Estimated by a model fitted to DFT

cubic Y2O3, Te_O substitutional defect with Al substituting for Y as its nearest neighbour / ML-predicted HSE06 / binding energy (positive if they attract) (Al_Y(-1) + Te_O(0) → Al_Y–Te_O(-1)) 1.38 eV
zinc-blende GaAs (space group F-43m), Ca_Ga-Ge_Ga pair / ML-predicted HSE06 / binding energy (Fermi level at the valence band's top) 0.32 eV